Compound  Symmetry  System  Functional  Remark  ε(+1/0) − Ev [eV]
AlNbO₄ (aluminium niobate)  C2/m  mercury interstitial  ML-DD-RSH-CAM  further charges may be stable  4.88
AlBN₂  I4̄2d  native nitrogen interstitial  ML-HSE06  further charges may be stable  1.94
B₂K₂O₇U  C2/c  nitrogen replacing oxygen  ML-DD-RSH-CAM  further charges may be stable  2.03
C₁₅H₁₀BrNO₂  Cc  chlorine replacing oxygen  ML-r2SCAN with HSE06 band edges  further charges may be stable  1.30
GaO₅SrTa  C2/c  aluminum replacing gallium  ML-DD-RSH-CAM  further charges may be stable  1.76
Ca₃Cl₃Sb  Pm3̄m  antimony on the chlorine site  ML-DD-RSH-CAM  further charges may be stable  0.78
In₂TiO₅ (indium titanate)  Pnma  tin replacing indium  ML-HSE06  further charges may be stable  3.66
Ag₃Te₄V  P4̄3m  samarium replacing silver  ML-HSE06  further charges may be stable; 4f levels left out  0.50
ordered Ba₀.₂₅Sr₀.₇₅O  Cmmm  vanadium replacing strontium  ML-HSE06  further charges may be stable  3.23
ordered Ba₀.₅Ca₀.₅Y₂O₄  I4mm  hafnium replacing yttrium  ML-HSE06  further charges may be stable  4.60
Ba(SCN)₂ (barium thiocyanate)  C2/c  nitrogen on the sulfur site  ML-DD-RSH-CAM  further charges may be stable  1.64
Sc2GaAlTe6  P21/m  Sr on Al's site  ML-r2SCAN with HSE06 band edges  further charges may be stable  0.04
B₂CsNbO₆  Pmn2₁  fluorine replacing oxygen  ML-HSE06  further charges may be stable  3.90
ordered Cd₀.₇₅Zn₀.₂₅Te  I4̄2m  tellurium on the cadmium site  ML-HSE06  further charges may be stable  0.46
Cs₃Li₃Mg₂PbS₆  P1̄  arsenic replacing sulfur  ML-HSE06  further charges may be stable  0.87
Mg₄O₉Sb₂  P2₁/c  antimony on the magnesium site  ML-r2SCAN with HSE06 band edges  further charges may be stable  4.18
B₂CsO₆Ta  Pmn2₁  titanium replacing tantalum  ML-r2SCAN with HSE06 band edges  further charges may be stable  1.27
alpha-trilithium hexafluoroaluminate  -  sulfur replacing fluorine  ML-HSE06  further charges may be stable  4.00
AgCaLaTe₃  P2₁/m  fluorine replacing tellurium  ML-r2SCAN+rVV10 with HSE06 band edges  further charges may be stable  1.17
Ac₃CdNaO₆  R3m  oxygen vacancy  ML-DD-RSH-CAM  further charges may be stable  3.98
GeInTe₃  R3̄  iodine replacing tellurium  ML-HSE06  further charges may be stable  1.13
BaIrO₄  P1̄  iridium vacancy  ML-r2SCAN with HSE06 band edges  further charges may be stable  1.04
CaN₈OSi₆  Imm2  nitrogen vacancy  ML-r2SCAN with HSE06 band edges  further charges may be stable  3.59
ordered CdTe₀.₂₅Se₀.₅S₀.₂₅  I4̄2m  aluminum replacing cadmium  ML-r2SCAN+rVV10 with HSE06 band edges  further charges may be stable  1.51
BaCd2V2O8  I41/acd  Nb on V's site  ML-DD-RSH-CAM  further charges may be stable  1.76
C₄CaMg₃O₁₂  R32  native magnesium interstitial  ML-HSE06  further charges may be stable  4.90
HgO₂Rb₂  I4/mmm  fluorine replacing oxygen  ML-r2SCAN with HSE06 band edges  further charges may be stable  1.79
BaCa₂O₃  Immm  terbium replacing calcium  ML-HSE06  further charges may be stable; 4f levels left out  4.12
BiRhSe  P2₁3  hydrogen interstitial  ML-DD-RSH-CAM  further charges may be stable  0.59
InO₃Si  P3̄1m  chlorine replacing oxygen  ML-r2SCAN with HSE06 band edges  further charges may be stable  3.58
Ba₃WO₆ (tribarium tungstate)  R3̄  potassium replacing barium  ML-HSE06  further charges may be stable  0.86
Be₂HgSe₃  Cc  aluminum replacing beryllium  ML-HSE06  further charges may be stable  2.44